Estimates for ideal, clean interfaces

cubic Ti3InN(110) deposited on rhombohedral PdCoO2(0001) / estimated r²SCAN+rVV10 / work of separation W_sep 5.64 J/m^2
hexagonal Lu(0001) deposited on tetragonal ZrH2(101) / estimated r²SCAN+rVV10 / work of separation W_sep 2.34 J/m^2
I4/mcm BaTe2(112) on Pmn21 Ag3AsS4(110) / estimated r²SCAN+rVV10 / work of separation W_sep 0.55 J/m^2
hexagonal MgMoN2(0001) deposited on tetragonal SnO2(100) / estimated r²SCAN+rVV10 / work of separation W_sep 2.4 J/m^2
cubic TiW(100) [bcc (100)] deposited on orthorhombic BaH2(011) / estimated r²SCAN+rVV10 (remark: this method failed a lab check: work of separation) / work of separation W_sep 1.56 J/m^2
P63/mmc Co(10-10) on P63/mmc Mg(10-11) / estimated r²SCAN+rVV10 / work of separation W_sep 2.73 J/m^2
Ca(001) in contact with antifluorite-structured Na2O(110) / estimated r²SCAN+rVV10 (remark: this method failed a lab check: a work of adhesion's change between two substrates) / work of separation W_sep 1.01 J/m^2
tetragonal CrO2(110) deposited on tetragonal SmSF(001) / estimated r²SCAN+rVV10 (remark: this method failed a lab check: work of separation) / work of separation W_sep 0.89 J/m^2
tetragonal Ni2B(101) deposited on orthorhombic Nb2B3(010) / estimated r²SCAN+rVV10 / work of separation W_sep 4.92 J/m^2
Pnnm InS(100) on P42/mnm SnO2(100) / estimated r²SCAN+rVV10 / work of separation W_sep 0.39 J/m^2
orthorhombic NiB(111) deposited on TaN(10-10) [P-6m2] / estimated r²SCAN+rVV10 / work of separation W_sep 2.06 J/m^2
tetragonal BaS3(001) deposited on orthorhombic AgCd2GaS4(100) / estimated r²SCAN+rVV10 / work of separation W_sep 0.66 J/m^2
C2/m TaAs2(10-1) on Pnma TiB(210) / estimated r²SCAN+rVV10 / work of separation W_sep 2.33 J/m^2
rhombohedral PtCoO2(0001) deposited on rhombohedral Sr3P2O8(01-12) / estimated r²SCAN+rVV10 (remark: this method failed a lab check: work of separation) / work of separation W_sep 1.6 J/m^2
hexagonal Ta4AlC3(0001) deposited on trigonal TiSe2(0001) / estimated r²SCAN+rVV10 / work of separation W_sep 2.11 J/m^2
R32 Ni3Se2(10-11) on I4/m Nb5Te4(110) / estimated r²SCAN+rVV10 / work of separation W_sep 0.69 J/m^2
hexagonal YCu5(10-10) deposited on cubic RbBr(110) / estimated r²SCAN+rVV10 (remark: this method failed a lab check: work of separation) / work of separation W_sep 0.44 J/m^2
Fm-3m LaBi(100) on Pmc21 ScAlN2(010) [wurtzite (10-10)] / estimated r²SCAN+rVV10 (remark: this method failed a lab check: work of separation) / work of separation W_sep 1.06 J/m^2
Fm-3m DyH2(111) on F-43m SiC(111)B / estimated r²SCAN+rVV10 (remark: this method failed a lab check: work of separation) / work of separation W_sep 3.23 J/m^2
cubic LaSn3(110) deposited on tetragonal Ti4O5(001) / estimated r²SCAN+rVV10 / work of separation W_sep 1.13 J/m^2
orthorhombic PbZrO3(100) deposited on cubic GeTe(110) / estimated r²SCAN+rVV10 / work of separation W_sep 0.55 J/m^2
cubic Cu3Au(111) deposited on trigonal NiTe2(0001) / estimated r²SCAN+rVV10 / work of separation W_sep 1.25 J/m^2
F-43m TbNiSb(110) on P21/c LaTaO4(001) / estimated r²SCAN+rVV10 / work of separation W_sep 1.13 J/m^2
tetragonal MgGeP2(110) deposited on tetragonal LaSF(001) / estimated r²SCAN+rVV10 / work of separation W_sep 0.77 J/m^2
P63/m Ti3Se4(10-10) on R-3m CuCrO2(01-12) / estimated r²SCAN+rVV10 (remark: this method failed a lab check: work of separation) / work of separation W_sep 1.29 J/m^2
cubic YbHg(110) deposited on cubic SrS(100) / estimated r²SCAN+rVV10 (remark: this method failed a lab check: work of separation) / work of separation W_sep 0.79 J/m^2
Imma Zn2SnO4(001) [spinel (100)] on Pm-3m RbCaF3(100) / estimated r²SCAN+rVV10 / work of separation W_sep 1.27 J/m^2
trigonal Ta2N(11-2-1) deposited on orthorhombic TaB(111) / estimated r²SCAN+rVV10 / work of separation W_sep 4.45 J/m^2
rhombohedral MoB2(10-14) deposited on cubic RuAl(100) / estimated r²SCAN+rVV10 / work of separation W_sep 5 J/m^2
monoclinic Ga4GeO8(001) deposited on hexagonal AgAlO2(10-10) / estimated r²SCAN+rVV10 / work of separation W_sep 1.09 J/m^2
P-3m1 Ta2C(0001) on Pnma TiSi(001) / estimated r²SCAN+rVV10 / work of separation W_sep 4.03 J/m^2
trigonal HfS2(0001) deposited on rhombohedral Sb2Te3(0001) / estimated r²SCAN+rVV10 / work of separation W_sep 0.24 J/m^2